According to ML-r2SCAN with spin–orbit coupling, NaY(SO4)2 (Pmn21) has a valence spin splitting coefficient α of 0.0609 eV Å. According to ML-r2SCAN with spin–orbit coupling, monoclinic BiTa(V2O7)2 (P21/c) has a valence spin splitting coefficient α of 0.0000 eV Å. At the ML-r2SCAN with spin–orbit coupling level, monoclinic KCu2Ca3O6 (C2/m) shows a valence spin splitting coefficient α of 0.0000 eV Å. At the ML-r2SCAN with spin–orbit coupling level, orthorhombic LaCrO3 (Pbcm) shows a valence spin splitting coefficient α of 0.0000 eV Å. At the ML-r2SCAN with spin–orbit coupling level, LiH2F3 (C2/c) shows a valence spin splitting coefficient α of 0.0000 eV Å. At the ML-r2SCAN with spin–orbit coupling level, triclinic Li2SrBe4O6 (P-1) shows a valence spin splitting coefficient α of 0.0000 eV Å. At the ML-r2SCAN with spin–orbit coupling level, monoclinic YCrGa2S6 (C2/c) shows a valence spin splitting coefficient α of 0.0000 eV Å. According to ML-r2SCAN with spin–orbit coupling, tetragonal Cs2HgO2 (I4/mmm) has a valence spin splitting coefficient α of 0.0000 eV Å. According to ML-r2SCAN with spin–orbit coupling, tetragonal O2AuPS4 (I-4) has a valence spin splitting coefficient α of 0.1530 eV Å. According to ML-r2SCAN with spin–orbit coupling, orthorhombic BaCa2GeH2 (Cmcm) has a valence spin splitting coefficient α of 0.0000 eV Å. At the ML-r2SCAN with spin–orbit coupling level, trigonal KTlCdCl6 (P312) shows a valence spin splitting coefficient α of 0.0944 eV Å. At the ML-r2SCAN with spin–orbit coupling level, triclinic C15H15Br2ClO4 (P-1) shows a valence spin splitting coefficient α of 0.0000 eV Å. At the ML-r2SCAN with spin–orbit coupling level, K3PaO4 (Fmmm) shows a valence spin splitting coefficient α of 0.0000 eV Å. According to ML-r2SCAN with spin–orbit coupling, cubic MoNCl3 (Pm-3m) has a valence spin splitting coefficient α of 0.0000 eV Å. At the ML-r2SCAN with spin–orbit coupling level, rhombohedral LuMgGeBr (R-3m) shows a valence spin splitting coefficient α of 0.0000 eV Å. According to ML-r2SCAN with spin–orbit coupling, BaTcO4F (C2/m) has a valence spin splitting coefficient α of 0.0000 eV Å.